A fitted model's guesses

Within ML-r²SCAN shifted to the HSE06 gap + SOC, ScCsO$_{2}$ (space group No. 194) is found to have a direct absorption edge (α = 10 μm⁻¹) of 5.2 eV.